Machine-learned estimates follow: all values approximate what the named method would give, and none is a calculation or measurement. Some random noise has been added.

In the case of a vacancy of Zn next to vanadium on In's site in InGaZnO4 (P2/m, an ordered alloy), the binding energy of the complex (neutral pair from neutral constituents, positive if bound) from ML-HSE06 is 3.84 eV.
For a boron–zinc defect pair (B$_{i}$–Zn$_{Y}$) in cubic yttria, the binding energy (positive if they attract) (between neutral defects) at the ML-HSE06 level of theory is 5.7 eV.
Based on ML-HSE06, the binding energy (positive if they attract) (between neutral defects) for the complex formed by an indium dopant on an aluminum site and interstitial chromium in zinc-blende AlAs (F-43m) is estimated at about 0.4 eV.
Within ML-r2SCAN, the best-site segregation energy (interface minus semiconductor interior) for NbGe₂ on Ge (110) with one As atom in place of a host Ge atom at the interface (remark: an idealized interface) comes to about -0.8 eV.
For reference, the ML-HSE06 pairing energy (neutral pair from neutral constituents, positive = bound) for a pair made of substitutional Fe on the Ce site and the C interstitial in fluorite CeO2 is 4.0 eV.
For the relaxed interfacial work of separation for CuAu (101) on TaN (110) (rock salt type) with 2.4 atoms of Al per square nanometre trapped beneath the film (remark: this method has passed no lab check, and failed one on pairs that react), the ML-r²SCAN+rVV10 value is about 2.73 J/m^2.
The short answer is that the ML-r2SCAN separation energy per unit area (after relaxation, impurity kept on the side that minimizes the energy) for a film of Cu (111) on tugarinovite-structured MoO₂ (010) with 2.5e14 P atoms per square centimetre at the interface (remark: not checked against measurements) is about 0.5 J/m^2.
For a complex of a P dopant on a W site and a W-site vacancy in 2H-WSe2, the binding energy (positive if they attract) (between neutral defects) at the ML-HSE06 level of theory is 0.41 eV.
Here the cluster binding energy (isolated neutral vacancy and dopants minus the neutral cluster) for a vacancy decorated with one Sb and three Ga on adjacent substitutional sites in Ge is given by ML-HSE06 as about 3.1 eV.
ML-r²SCAN+rVV10 predicts the relaxed separation energy per unit area for MnP-structured NiSi (111) coated with Bi (0001), with 1.29 ML of F at the boundary (remark: this method has passed no lab check, and failed one on pairs that react) to be about 0.50 J/m^2.
The ML-r2SCAN functional places the interface segregation energy for an extra H atom between lattice sites placed at the Pt (fcc)-on-Si (100) interface (remark: an idealized interface) at -0.9 eV.
Checked the ML-r2SCAN relaxed film-substrate work of separation for Pt (001) on O-terminated delafossite-structured PdCoO₂ (0001) with an amount of N equivalent to 0.55 ML where the two meet (remark: not checked against measurements) and got about 0.1 J/m^2.
ML-r2SCAN dopant segregation energy (best interface site relative to the semiconductor interior, negative if the interface is preferred) for TiPt₃ on Si (100) with a single B interstitial at the interface (remark: an idealized interface): -2.30 eV.
As for a single Zn interstitial at the plane of contact between BaSi (relaxed from COD 2311051) and Si (100) (remark: an idealized interface), the segregation energy (dopant energy at the best interface site minus that inside the semiconductor) with ML-r2SCAN comes out at -2.2 eV.
At the ML-r2SCAN level, the separation energy per unit area (after relaxation, impurity kept on the side that minimizes the energy) for rock salt-structured TiN (110) coated with Au (111), with Cl at a coverage of 0.50 ML at the boundary (remark: not checked against measurements) is 0.12 J/m^2.
Turning to the S interstitial where EuSi₂ meets Si (110) (remark: an idealized interface), the ML-r2SCAN interface segregation energy (lowest-energy interface site minus semiconductor bulk site) amounts to about -4.3 eV.
